Rough figures, taken from calculations and perturbed at random.

For the (+1/0) thermodynamic transition level below the conduction band edge of an indium–carbon defect pair (InGa–CGa) in hexagonal GaN, approximate HSE06 yields about 0.62 eV.
We report the approximate r²SCAN binding energy for Na_{Cd}^-1 + V_{Cd}^0 ⇌ (Na_{Cd}-V_{Cd})^-1 (energy released on pairing) for a vacancy–sodium defect pair (VCd–NaCd) in zinc-blende CdTe (F-43m) as 1.0 eV.
For monolayer Sb2Te3 on NbN(100) (remark: this method failed a lab check: a barrier's change between two contacts, against spectra), the φBp at the approximate r2SCAN+rVV10 with HSE06 band edges level of theory is 2.00 eV.
The approximate HSE06 E_mig for 3D diffusion for hafnium interstitial migration in diamond-cubic C (q = 0) is 3.46 eV.
The approximate r2SCAN+rVV10 with HSE06 band edges result for the Ec(Cs2HgO2) - Ec(Bi2In4S9) of I4/mmm Cs2HgO2(101) on P21/m Bi2In4S9(100) is 1.58 eV.
In the case of fluorine in platinum at 600 K, the solute segregation energy at the strongest trapping site from approximate r²SCAN is about -0.79 eV.
Within the approximate r²SCAN approximation, the segregation energy normalized by the number of defects for the S-doped Σ5(210) GB of Mo with the dopant at interstitial site 2 and the large-volume Mo site vacant takes the value -2.99 eV.
Approximate HSE06 puts the E_mig within the (0 0 1) plane for Au migration by the interstitial mechanism in BN (P63/mmc, hexagonal, charge -1) at 0.94 eV.
The entry for the Sb-for-Si substitution on the amorphous side of the Ti0.50(Si,Ge)0.50/Si0.5Ge0.5 junction (sample 17, site 3, local environment: 3 Ti, 1 Ge, 2 Si) records the approximate HSE06+SOC energy change on segregation from the bulk as -1.4 eV.
Within the approximate HSE06+SOC approximation, the Ec(ZnTe) - Ec(Hg0.5625Cd0.4375Se) for the HgxCd1−xSe (x = 0.5625)–zinc telluride heterointerface, coherently strained to (001)-oriented ZnTe takes the value 1.95 eV.
According to approximate r2SCAN with HSE06 band edges, the φBn for an Y3Ge5 contact to 4H-SiC(000-1) (remark: this method failed its lab check) equals 2.37 eV.
For the φBp for cubic cobalt aluminate (111) contacted by hexagonal scandium diboride (0001) (remark: this method failed a lab check: a barrier's change between two metals on one substrate), the approximate r2SCAN+rVV10 with HSE06 band edges value is 1.50 eV.
In this work, the ideal work of separation (W_sep) for Y(0001) on Sc2O3(110) (bixbyite structure) (remark: this method failed a lab check: a work of adhesion's change between two substrates) at the approximate r2SCAN+rVV10 level is 1.70 J/m².
Approximate r2SCAN+rVV10 with HSE06 band edges predicts the Ev(Ta3N5) - Ev(MoO3) for orthorhombic tantalum(V) nitride (001) on orthorhombic molybdenum trioxide (100) to be 2.4 eV.
